# Machine-learning estimates for materials that may not exist (not first-principles results)

amorphous Nb32Fe32Ti20Ta16 oxide was studied in ML-r2SCAN with HSE06's shift (remark: a learned potential made the glass; this method failed a lab check), where its predicted band gap energy by the Tauc method equals 4.07 eV. Within ML-r2SCAN with HSE06's shift, melt-quenched amorphous Ta-O-N (N/(N+O) = 0.49) (remark: a learned potential made the glass; this method failed a lab check) is found to have a predicted band gap energy by the Tauc method of 3.32 eV. melt-quenched amorphous Te0.58Sr0.22Y0.2Ox was studied in ML-r2SCAN with HSE06's shift (remark: a learned potential made the glass; this method failed a lab check), where its predicted band gap energy by the Tauc method equals 3.83 eV. melt-quenched amorphous Si0.67La0.16Zr0.13B0.04Ox was studied in ML-r2SCAN with HSE06's shift (remark: a learned potential made the glass; this method failed a lab check), where its predicted band gap energy by the Tauc method equals 6.07 eV. Within ML-r2SCAN with HSE06's shift, melt-quenched amorphous Bi–In–Ge (33 at.% Bi, 6 at.% In and 61 at.% Ge) (remark: a learned potential made the glass; this method failed a lab check) is found to have a predicted band gap energy by the Tauc method of 0.40 eV. melt-quenched amorphous TaLaOx (Ta:La = 76:24) was studied in ML-r2SCAN with HSE06's shift (remark: a learned potential made the glass; this method failed a lab check), where its predicted band gap energy by the Tauc method equals 4.82 eV. melt-quenched amorphous gallium yttrium oxide (Y/(Ga+Y) = 0.21) was studied in ML-r2SCAN with HSE06's shift (remark: a learned potential made the glass; this method failed a lab check), where its predicted band gap energy by the Tauc method equals 3.82 eV. melt-quenched amorphous Nb-Si-O-N (cation ratio Nb:Si = 90:10, N/(N+O) = 0.31) was studied in ML-r2SCAN with HSE06's shift (remark: a learned potential made the glass; this method failed a lab check), where its predicted band gap energy by the Tauc method equals 3.20 eV. Within ML-r2SCAN with HSE06's shift, melt-quenched amorphous Ge–Te–Se–S (43 at.% Ge, 12 at.% Te, 5 at.% Se and 40 at.% S) (remark: a learned potential made the glass; this method failed a lab check) is found to have a predicted band gap energy by the Tauc method of 1.04 eV. Within ML-r2SCAN with HSE06's shift, melt-quenched amorphous Pb0.54Y0.46Ox (remark: a learned potential made the glass; this method failed a lab check) is found to have a predicted band gap energy by the Tauc method of 2.73 eV. Within ML-r2SCAN with HSE06's shift, melt-quenched amorphous Hf0.39Zr0.31Ta0.19Ti0.11Ox (remark: a learned potential made the glass; this method failed a lab check) is found to have a predicted band gap energy by the Tauc method of 4.52 eV. Within ML-r2SCAN with HSE06's shift, amorphous Ta71Si20Hf9 oxide (remark: a learned potential made the glass; this method failed a lab check) is found to have a predicted band gap energy by the Tauc method of 4.84 eV.